Values estimated by a neural network for real and hypothetical materials

With ML-r²SCAN, we obtain for amorphous Si0.97Mg0.03O1.97 (remark: a learned potential made the glass) a static dielectric constant of 3.93.
With ML-r²SCAN, we obtain for amorphous In0.57Sn0.4Zn0.03Ox (remark: a learned potential made the glass) a static dielectric constant of 15.6.